# Estimates from a network trained on simulations

ScMnMgO4 (space group R-3m, #166), Mg(Sc), Δμ at the growth limit of lowest defect ΔH_f / ML-r²SCAN with HSE06 band edges (remark: further charges may be stable) / formation energy with Fermi level in mid gap: 0.04 eV
HfInScS5 (space group I41/amd, #141) / ML-r²SCAN and r²SCAN+rVV10 / static dielectric constant: 16.7